Approximate values from a learned model (not calculations)

[ML-r2SCAN+rVV10 on a learned potential's paths] AuCoS2 [P63/mmc], Au vacancy hopping, ion charge: 2, path: the easiest: diffusion barrier = 1.02 eV
[an ML model of a learned potential] gallium-arsenic-sulfur glass (8 at.% Ga, 66 at.% As and 26 at.% S): specific mass = 4.07 g cm⁻³
[ML-r2SCAN+rVV10] AlCu2Sr2 [R-3m]: modulus of rigidity (G) = 13.5 GPa
[ML-r²SCAN] Ba2B2TeO5F4 [P31m]: static ε_r = 11.2
[ML-r²SCAN] ThCa2Si4O12(010) slab [P21/m], from the bulk band edges: ionization potential = 6.99 eV
[ML-r2SCAN+rVV10] Sc3InSe4 [P2/m]: estimated band gap = 0.00 eV
[ML-r²SCAN] Ca2GeSN4 [I-42m]: electronic dielectric permittivity ε_el (r2SCAN meta-GGA) = 5.17
[ML-r2SCAN+rVV10] orthorhombic AlGaN2(010) [wurtzite (10-10)] with a rhombohedral AgScO2(0001) overlayer (remark: this method failed a lab check): work of separation per unit area = 1.54 J/m^2
[ML-r2SCAN+rVV10] C4H12F4O7Zn [P-1]: electron effective mass m* = 4.8 mₑ
[ML-r²SCAN] Mo2TiB2(211) slab [P4/mbm]: surface energy σ = 3.31 J/m^2
[ML-HSE] Sn2Au7Cs9(100) slab [P-42m], from the bulk band edges: ionization potential = 2.30 eV
[ML-r²SCAN] Rh3Cr2N [P63/mmc]: estimated band gap = 0.00 eV